Machine-learning estimates, not calculations

Calculations on Pnma Ni3B(010) on Fm-3m Pt(110) with ML-predicted r2SCAN+rVV10 yield a work of separation of 4.45 J/m². With ML-predicted r2SCAN+rVV10, we obtain for hexagonal C(0001) on top of tetragonal AlInAs2(100) [zincblende (110)] (remark: this method failed a lab check: work of separation) a work of separation of 0.25 J/m². With ML-predicted r2SCAN+rVV10, we obtain for cubic Nb3Sn(100) on top of tetragonal MnAl(001) a work of separation of 3.84 J/m². With ML-predicted r2SCAN+rVV10, we obtain for Pm-3m Ti3AlC(111) on Pm-3m LiTl(111) a work of separation of 2.2 J/m². With ML-predicted r2SCAN+rVV10, we obtain for tetragonal AlInAs2(100) [zincblende (110)] on top of zinc-blende ZnTe(110) a work of separation of 1.31 J/m². With ML-predicted r2SCAN+rVV10, we obtain for hexagonal AlB2(10-12) on top of trigonal ZrS2(0001) (remark: this method failed a lab check: work of separation) a work of separation of 0.63 J/m². With ML-predicted r2SCAN+rVV10, we obtain for P6/mmm LaCu2(0001) on R-3m Tl2O(0001) (remark: this method failed a lab check: work of separation) a work of separation of 1.04 J/m². Calculations on Mo(110) on baddeleyite-structured HfO2(001) with ML-predicted r2SCAN+rVV10 (remark: this method failed a lab check: a work of adhesion's change between two substrates) yield a work of separation of 2.14 J/m². Calculations on cubic SrF2(111) on top of orthorhombic SnS(100) with ML-predicted r2SCAN+rVV10 yield a work of separation of 0.26 J/m². Calculations on rhombohedral LiPb(10-11) on top of hexagonal Ru(10-10) with ML-predicted r2SCAN+rVV10 yield a work of separation of 2.64 J/m². Calculations on tetragonal LaOF(100) on top of orthorhombic Na3AgO2(110) with ML-predicted r2SCAN+rVV10 yield a work of separation of 1.29 J/m². Calculations on rhombohedral Ni3Se2(10-11) on top of cubic PtAl(100) with ML-predicted r2SCAN+rVV10 yield a work of separation of 1.49 J/m². Calculations on hexagonal PbI2(0001) [4H polytype] on top of trigonal Mg4Ta2O9(0001) with ML-predicted r2SCAN+rVV10 yield a work of separation of 0.32 J/m². With ML-predicted r2SCAN+rVV10, we obtain for P4/mmm TiAl(001) on Cmcm CaTi2O4(010) a work of separation of 3.63 J/m². Calculations on Cu(111) on WB(112) with ML-predicted r2SCAN+rVV10 (remark: this method has passed no lab check, and failed one on pairs that react) yield a work of separation of 3.39 J/m². Calculations on tetragonal NbP(001) on top of Heusler Co2MnGe(110) with ML-predicted r2SCAN+rVV10 yield a work of separation of 4.33 J/m². Calculations on hexagonal Mg(10-10) on top of rutile IrO2(110) with ML-predicted r2SCAN+rVV10 yield a work of separation of 3.73 J/m². With ML-predicted r2SCAN+rVV10, we obtain for tetragonal PdHg(101) on top of tetragonal NbPd3(101) a work of separation of 3.17 J/m². Calculations on orthorhombic YGe3(010) on top of cubic Ca(100) with ML-predicted r2SCAN+rVV10 yield a work of separation of 2.83 J/m². With ML-predicted r2SCAN+rVV10, we obtain for P63/mmc Tm(0001) on P6322 Ni3N(10-11) a work of separation of 4.45 J/m². With ML-predicted r2SCAN+rVV10, we obtain for zircon-type YVO4(110) on top of hexagonal ZnO(10-10) a work of separation of 0.93 J/m². With ML-predicted r2SCAN+rVV10, we obtain for P63/mmc Ru(10-11) on Immm Li2PdO2(001) (remark: this method failed a lab check: work of separation) a work of separation of 1.18 J/m². Calculations on cubic LaNi2(110) on top of cubic HoTl(100) with ML-predicted r2SCAN+rVV10 yield a work of separation of 2.87 J/m². With ML-predicted r2SCAN+rVV10, we obtain for orthorhombic SrSn(111) on top of tetragonal MoSi2(101) a work of separation of 1.59 J/m².